Estimates for ideal, clean interfaces

La(001) on Mo2N(101) (anti-anatase structure) by ML-predicted r2SCAN+rVV10 (remark: this method has passed no lab check, and failed one on pairs that react) => work of separation 3.41 J/m²
Na(110) on TiSi2(001) (C49 structure) by ML-predicted r2SCAN+rVV10 (remark: this method has passed no lab check, and failed one on pairs that react) => work of separation 1.03 J/m²
cubic Mo3Ga (111)/cubic MgAu (111) by ML-predicted r2SCAN+rVV10 => work of separation 2.96 J/m²
tetragonal MnIr (110)/tetragonal FeNi (001) by ML-predicted r2SCAN+rVV10 => work of separation 4.66 J/m²